Surrogate-model predictions

Q: What does ML-predicted r²SCAN+rVV10 give for ZrNi3(10-11) (P63/mmc) on ScPt(110) (Pm-3m)?
A: The ideal work of separation (W_sep) is 3.53 J/m².

Task: estimate the ML-predicted r²SCAN+rVV10 result for Cmce LaOS(110) on Pbam PbZrO3(011).
Answer: ideal work of separation (W_sep) 1.35 J/m²

Q: What does ML-predicted r²SCAN+rVV10 give for PdCoO2(0001) (R-3m) on Be(10-10) (P63/mmc)?
A: The ideal work of separation (W_sep) is 5.41 J/m².

Q: What does ML-predicted r²SCAN+rVV10 give for Ta5Si3(110) (I4/mcm) on Pd2Ge(11-21) (P-62m)?
A: The ideal work of separation (W_sep) is 3.88 J/m².

Q: What does ML-predicted r²SCAN+rVV10 give for YSe(100) (Fm-3m) on CaSnO3(01-12) (R-3) (remark: this method failed a lab check: work of separation)?
A: The ideal work of separation (W_sep) is 2.05 J/m².

Task: estimate the ML-predicted r²SCAN+rVV10 result for Ra(110) (Im-3m) on Nb5Ge3(110) (I4/mcm).
Answer: ideal work of separation (W_sep) 1.8 J/m²

Task: estimate the ML-predicted r²SCAN+rVV10 result for I4/mmm CaO2(001) on P42/mnm ZnF2(110).
Answer: ideal work of separation (W_sep) 0.63 J/m²

Q: What does ML-predicted r²SCAN+rVV10 give for Au(110) (Fm-3m) on Nb5Ge3(110) (I4/mcm)?
A: The ideal work of separation (W_sep) is 3.43 J/m².